Estimated by a model fitted to DFT

Within estimated HSE06, the nearest-neighbour configuration of interstitial Cu and Zr on the Si sublattice in silicon is found to have a defect-pair binding energy for Zr_Si(0) + Cu_i(+1) → Zr_Si–Cu_i(+1) of 0.26 eV. Sn migration by the interstitial mechanism in Cu2O [Pn-3m] (cuprite, charge 0) was studied in surrogate r2SCAN, where its migration barrier equals 0.47 eV.